Machine-learning estimates, not calculations

Calculations on H migration by the vacancy mechanism in C (Fd-3m) (diamond-cubic, on C's site, paired with a vacancy of C, charge +1) with ML-predicted r2SCAN yield a migration barrier of 3.1 eV.
Calculations on Fe interstitial migration in GeO<sub>2</sub> (P4<sub>2</sub>/mnm, No. 136) (rutile, 3+ charge state) with ML-estimated r2SCAN yield a migration barrier of 0.74 eV.
With estimated r2SCAN, we obtain for Sb migration by the interstitial mechanism in SnO2 (P42/mnm) (rutile, charge +1) a migration barrier of 0.84 eV.
Calculations on migration of the Ta<sub>Zn</sub>–V<sub>Zn</sub> pair in ZnTe (1- charge state) with estimated r2SCAN yield a migration barrier of 1.56 eV.
With ML-predicted HSE06, we obtain for migration of the W<sub>Sc</sub>–V<sub>Sc</sub> pair in Sc<sub>2</sub>O<sub>3</sub> (Ia-3, No. 206) (bixbyite, 2- charge state) a migration barrier of 3.09 eV.
With ML-r2SCAN, we obtain for Te interstitial migration in ZnO (neutral charge state) a migration barrier of 0.8 eV.
With ML-r2SCAN, we obtain for Zr migration by the interstitial mechanism in BAs (F-43m) (zinc-blende, charge +1) a migration barrier of 2.99 eV.
Calculations on migration of the Na<sub>Y</sub>–V<sub>Y</sub> pair in YOF (R-3m, No. 166) (rhombohedral, 5- charge state) with ML-predicted HSE06 yield a migration barrier of 2.62 eV.
Calculations on Ca interstitial migration in HfZrO<sub>4</sub> (Pc, No. 7) (ordered ferroelectric, 2+ charge state) with ML-estimated r2SCAN yield a migration barrier of 2.1 eV.
With ML-predicted r2SCAN, we obtain for F interstitial migration in Y<sub>2</sub>O<sub>3</sub> (Ia-3, No. 206) (bixbyite, 1+ charge state) a migration barrier of 2.09 eV.
Calculations on migration of the Ni<sub>La</sub>–V<sub>La</sub> pair in La<sub>2</sub>O<sub>3</sub> (P-3m1, No. 164) (hexagonal, 2- charge state) with estimated r2SCAN yield a migration barrier of 1.96 eV.
Calculations on Ge interstitial migration in HfSiO<sub>4</sub> (I4<sub>1</sub>/amd, No. 141) (zircon-type, 2+ charge state) with estimated r2SCAN yield a migration barrier of 0.78 eV.
Calculations on migration of the Cl<sub>C</sub>–V<sub>C</sub> pair in SiC (F-43m, No. 216) (3C, 1+ charge state) with estimated r2SCAN yield a migration barrier of 4.42 eV.
Calculations on Co migration by the interstitial mechanism in Ga2O3 (C2/m) (β-phase, charge +2) with ML-r2SCAN yield a migration barrier of 0.3 eV.
Calculations on migration of the N<sub>F</sub>–V<sub>F</sub> pair in YF<sub>3</sub> (Pnma, No. 62) (orthorhombic, 1- charge state) with ML-predicted r2SCAN yield a migration barrier of 0.88 eV.
With surrogate r2SCAN, we obtain for Fe interstitial migration in HfO<sub>2</sub> (P2<sub>1</sub>/c, No. 14) (monoclinic, neutral charge state) a migration barrier of 2.28 eV.
With ML-HSE06, we obtain for Pt migration by the interstitial mechanism in MgO (Fm-3m) (rock-salt, charge 0) a migration barrier of 0.82 eV.
Calculations on Sc interstitial migration in ZnSe (1+ charge state) with ML-predicted HSE06 yield a migration barrier of 1.14 eV.
Calculations on Ar interstitial migration in CdTe (neutral charge state) with ML-predicted r2SCAN yield a migration barrier of 0.84 eV.
Calculations on Mo migration by the interstitial mechanism in InGaAs2 (P-4m2) (ordered zinc-blende, charge +1) with ML-r2SCAN yield a migration barrier of 0.68 eV.
Calculations on migration of the Cr<sub>Si</sub>–V<sub>Si</sub> pair in Si (1+ charge state) with estimated r2SCAN yield a migration barrier of 1.53 eV.
With ML-predicted r2SCAN, we obtain for migration of the Si<sub>Ga</sub>–V<sub>Ga</sub> pair in GaSb (1- charge state) a migration barrier of 1.73 eV.
With ML-estimated HSE06, we obtain for Ga interstitial migration in BeO (P6<sub>3</sub>mc, No. 186) (wurtzite, 1+ charge state) a migration barrier of 0.89 eV.
Calculations on B interstitial migration in ZrO<sub>2</sub> (P4<sub>2</sub>/nmc, No. 137) (tetragonal, 1- charge state) with surrogate r2SCAN yield a migration barrier of 1.62 eV.